| formula | space group | system | method | remark | result |
|---|---|---|---|---|---|
| film of VNi₂ on AlN(0001) | - | - | ML-r2SCAN with HSE06 band edges | this method failed a lab check | electron barrier 2.93 eV |
| Cd₂F₅Na | Cmcm, No. 63 | - | ML-hybrid DFT (HSE06) | - | predicted band gap 5.37 eV |
| Pb2SmBr3O8 | Pn-3m | - | ML-DFT (r2SCAN) | - | hole mass 2.27 m_e |
| AuCrCs₃O₅ | P3̄, No. 147 | - | ML-r2SCAN+rVV10 | - | shear modulus 9.8 GPa |
| Sc₂Te₅W | C2/m, No. 12 | Sc/W site exchange, charge: 0 | ML-DFT (r2SCAN) | - | energy to exchange two nearby atoms 0.47 eV |
| TaC(100) contact to monolayer GaS | - | - | ML-r2SCAN+rVV10 | - | unrelaxed work of separation 0.70 J/m² |
| Cd₂In₂Se₅ | R3m, No. 160 | - | ML-DFT (r2SCAN) | - | bulk modulus 41.6 GPa |
| Be2B3N7 | P-62m | (10-10) surface | ML-r2SCAN+rVV10 | - | ionization potential 5.29 eV |